# Learned estimates of DFT results for known or invented materials

| Crystal | Space group | Method | Interband ε2 (1.5 eV) |
|---|---|---|---|
| Dy5 P12 Ru19 | P-62m | ML-r²SCAN | 26 |
| ScTaB4 | P6/mmm | ML-r²SCAN | 27 |
| Al1 Sr1 Zn1 | P-6m2 | ML-r²SCAN | 22 |
| LaNiBi | P4/nmm | ML-r²SCAN | 19 |
| Ni5 Sc1 Sn5 Y4 | R3m | ML-r²SCAN | 13 |
| Mn1 P4 Ti1 | C2 | ML-r²SCAN | 17 |
| Al1 Fe2 Nb2 Pd1 | P1 | ML-r²SCAN | 36 |
| Ga4 Mg1 Pd2 Sc1 | Amm2 | ML-r²SCAN | 24 |
| Ag4 Ge1 Mg3 | Pm | ML-r²SCAN | 26 |
| Cu4 In21 Pt14 Ti1 Y28 | P-3m1 | ML-r²SCAN | 23 |
| ordered Mg0.5Zn0.5Sc6Mn2 | R3m | ML-r²SCAN | 23 |
| Sc3RhIr2ZnIn2 | Amm2 | ML-r²SCAN | 20 |
| Se1 Zn3 | Pma2 | ML-r²SCAN | 19 |
| Y3PtIn3Ge2 | P-62m | ML-r²SCAN | 21 |
| Au2 Sb2 Sr1 | P4/nmm | ML-r²SCAN | 13 |
| Bi12Pt9SeS7 | P1 | ML-r2SCAN+rVV10 | 21 |
| BaLaGa | P4/nmm | ML-r²SCAN | 23 |
| Sr4 Y5 Zn1 | P4/mmm | ML-r²SCAN | 17 |
| La6 Ni5 Sc2 Tc1 | Fm-3m | ML-r²SCAN | 29 |
| Pd4 Zr3 | R-3 | ML-r2SCAN+rVV10 | 22 |
| Fe1 Hf1 Sc1 W1 | Imm2 | ML-r²SCAN | 28 |
| Ba2Ni5Al4 | P2/m | ML-r²SCAN | 18 |
| Ag1 P1 Zn6 | R-3 | ML-r²SCAN | 36 |
| Sr7 Ta1 | Fm-3m | ML-r²SCAN | 15 |